Parameter used for HoP$_{0.994}$N$_{0.006}$ — ML-estimated melting temperature: 2836 K
The ML-estimated melting point of Hg6F4O2 is roughly 730 K.
The ML-estimated melting point of Fe2Ir3 at room temperature is 2203 K.
Meanwhile, the ML-estimated temperature of fusion of the cesium platinum fluoride Cs$_{2}$PtF$_{4}$ is 760 K.